Surrogate-model predictions

At the estimated r2SCAN+rVV10 level, FeSn(20-21) [P6/mmm] grown on HoTl(100) [Pm-3m] shows a work of separation per unit area of 2.61 J/m^2.
At the estimated r2SCAN+rVV10 level, Pm-3m Fe4N(110) on Cmcm ScGe(001) shows a work of separation per unit area of 2.88 J/m^2.
According to estimated r2SCAN+rVV10, SrAg₅(10-10) [P6/mmm] grown on Pt₃Ge(211) [I4/mcm] has a work of separation per unit area of 2.68 J/m^2.
According to estimated r2SCAN+rVV10, Cmce Ga(111) on P6/mmm YCu5(10-10) has a work of separation per unit area of 2.59 J/m^2.
According to estimated r2SCAN+rVV10, RuO₂(101) [P4₂/mnm] grown on KAgO(110) [I4/mmm] (remark: this method failed a lab check: work of separation) has a work of separation per unit area of 0.88 J/m^2.
At the estimated r2SCAN+rVV10 level, P4/mbm Ta3B2(111) on Pnnm CrB4(100) shows a work of separation per unit area of 5.54 J/m^2.
According to estimated r2SCAN+rVV10, Rb₂SnCl₆(111) [Fm-3m] grown on HfO₂(101) [P4₂/nmc] has a work of separation per unit area of 0.45 J/m^2.
At the estimated r2SCAN+rVV10 level, Pt₂Si(101) [I4/mmm] grown on Co₂FeSi(111) [Fm-3m] shows a work of separation per unit area of 4.63 J/m^2.
At the estimated r2SCAN+rVV10 level, Ta₂C(10-10) [P-3m1] grown on Al₂O₃(01-12) [R-3c] (remark: this method failed a lab check: work of separation) shows a work of separation per unit area of 2.35 J/m^2.
According to estimated r2SCAN+rVV10, FeNi₃(100) [Pm-3m] grown on TiTc(100) [Pm-3m] has a work of separation per unit area of 4.85 J/m^2.
At the estimated r2SCAN+rVV10 level, V₂C(010) [Pbcn] grown on CsPbCl₃(110) [Pm-3m] (remark: this method failed a lab check: work of separation) shows a work of separation per unit area of 1.77 J/m^2.
According to estimated r2SCAN+rVV10, PtO₂(100) [Pnnm] grown on Bi₂Al₄O₉(100) [Pbam] has a work of separation per unit area of 0.63 J/m^2.